Rough figures, taken from calculations and perturbed at random.

Within approximate DFT (r2SCAN), the 3D migration energy Em (upper bound) for copper interstitial migration in trigonal lanthanum sesquioxide (P-3m1, hexagonal, charge state +2, unpaired electrons: 1) (remark: The lowest form's or the saddle's largest moves, in the smaller cell and then in HSE06, add up to over 0.8 Å, so HSE06's value is less sure) comes to 1.4 eV.
At the approximate DFT (r2SCAN) level, the activation energy of diffusion for vacancy-mediated silicon diffusion on the ruthenium sublattice in elemental ruthenium is 3.6 eV.
If approximate DFT (r2SCAN) is used for N on O's site next to W on Hf's site in HfZrO4 (Pc, an ordered alloy) (remark: a level of N_O–W_Hf may be missing), the resulting metastable charge-state transition level (-2/-3) referenced to the VBM is about 4.80 eV.
With exchange and correlation described by approximate r2SCAN+rVV10 with HSE06 band edges, the conduction band offset of the top layer with respect to the bottom layer for a bilayer with phosphorene on top of MoSeS is 0.5 eV.
The approximate DFT (r2SCAN) value of the activation energy of diffusion for vacancy-mediated tin diffusion on the gold sublattice in gold is 0.8 eV.
The approximate r2SCAN with hybrid band edges valence-edge offset (hole barrier) for amorphous NdScO3/Si (remark: a learned potential made the glass; this method failed its lab check; 4f levels left out) is about 2.47 eV.
For amorphous Sc0.7Si0.3O1.65 on Si (remark: a learned potential made the glass; this method failed its lab check), the conduction-edge offset (insulator relative to the semiconductor) at the approximate r2SCAN with hybrid band edges level of theory is about 2.4 eV.
System: a zinc-vacancy complex in elemental silicon; functional: approximate DFT (r2SCAN); ΔE relative to the closest pair (lowest found, q = -2, d = 4.52 Å): 1.59 eV.
Going by approximate r2SCAN+rVV10 with HSE06 band edges, the Schottky barrier Φn for GeTe (11-20) [R3m] with a ThP (100) [Fm-3m] overlayer (remark: this method failed a lab check: a barrier's change between two metals on one substrate) should be about 0.31 eV.
The approximate hybrid DFT (HSE06) value of the charge-state transition level (0/-1) referenced to the VBM for beryllium replacing boron adjacent to beryllium replacing boron in cubic boron nitride (F-43m) (remark: a level of Be_B–Be_B(0) may be missing) is about 0.06 eV.
